Properties predicted by machine learning for materials that may not exist (not simulated directly)

With ML-HSE06, we obtain for a (1-10)-oriented surface of C6H7AuN4 in P-1, triclinic (from the bulk band edges) an ionization energy of 6.54 eV.
With ML-HSE06, we obtain for a (10-11)-oriented surface of SrCa2Sb2 in P-3m1, trigonal (from the bulk band edges) an ionization energy of 3.69 eV.